# A fitted model's guesses for known or invented materials

We ran ML-r2SCAN meta-GGA on S and Mo on each other's sites in Mo3S8 in C2/m (charge: 0) and found that its formation energy of a close antisite pair is 5.58 eV.
When interstitial Li in LaSbO4 in P2/c is calculated with an ML model of the study of a defect (r²SCAN, against HSE06's band edges, with one trapped carrier's self-interaction removed) (remark: further charges may be stable), the formation energy of the defect with the Fermi level at mid-gap, under growth conditions that favour it is -0.04 eV.
We ran ML-r²SCAN+rVV10 on amorphous Ti45Al33Nb22 oxide (remark: a learned potential made the glass) and found that its ΔEf is -3.16 eV per atom.
When Ga₂SbS₄ in P4/nnc is calculated with ML-r2SCAN meta-GGA, the G is 20.7 GPa.
When the (110) surface plane of Pt₃Sn₇ intermetallic in Im3̄m is calculated with ML-r2SCAN meta-GGA, the vacuum work function is 4.29 eV.
We ran ML-r2SCAN meta-GGA on NbGa3 on c-BN(001) and found that its interfacial energy is 4.27 J/m^2.
When Zr4Mn3WSe9O5 in Amm2 is calculated with ML-r2SCAN meta-GGA, the G is 32.0 GPa.
We ran ML-r²SCAN+rVV10 on MgHg₂GeTe₄ in Pc and found that its G is 12.2 GPa.
We ran ML-r²SCAN+rVV10 with HSE06 band edges on ML MoTe₂ on a Rh (111) electrode (remark: this method failed a lab check) and found that its n-type Schottky barrier height is 0.81 eV.
When a vacant lithium site in Li₂SnSe₃ (lithium tin selenide) in Imm2 is calculated with ML-HSE06 hybrid DFT (remark: further charges may be stable), the acceptor ionization energy (−/0) is 0.52 eV.
When Al0.1875Ga0.8125P/Al0.5Ga0.5P on GaAs(001) is calculated with ML-HSE06+SOC (remark: this method failed a lab check), the conduction-band offset (second layer minus the first layer) is -0.09 eV.
When the Fm3̄m NdTe (100)/Pnma Mg₂SiO₄ (100) interface is calculated with ML-r²SCAN+rVV10 with HSE06 band edges (remark: this method failed a lab check; 4f levels left out), the n-type Schottky barrier height is 2.24 eV.
When GaSiSeO in P4/nmm is calculated with ML-r2SCAN meta-GGA, the bulk modulus B is 31.1 GPa.
We ran ML-r²SCAN with HSE06's shift on a-HfO₂–SrO–WO₃ (50 mol% HfO₂, 37 mol% SrO, 13 mol% WO₃) (remark: a learned potential made the glass; this method failed a lab check) and found that its predicted Tauc gap energy ET is 4.58 eV.
We ran ML-r2SCAN meta-GGA on Ag₂Hf₃O₈(100) in P2₁/m and found that its ionization energy is 6.23 eV.
When CdBa₂SeO₆ in Fm3̄m (at 300 K) is calculated with ML-r2SCAN meta-GGA, the monoisotopic lattice thermal conductivity is 4.5 W/m·K.